Formula, Method, Schottky barrier to the conduction band [eV]
Rh (001)/fluorite-type PbF₂ (111) interface, ML-r²SCAN+rVV10 with HSE06 band edges, 2.75
Cu (001)/A-type sesquioxide-type La₂O₃ (0001) interface, ML-r²SCAN+rVV10 with HSE06 band edges, 2.04